Surrogate-model predictions

wurtzite GaN, gallium-vacancy-assisted migration of gallium-site lithium, 5- charge state | ML-predicted DFT-r2SCAN | migration barrier 1.93 eV
rhombohedral TaLiO$_{3}$, Fe$_{\mathrm{i}}$ migration, 3+ charge state | surrogate DFT-r2SCAN | migration barrier 2.16 eV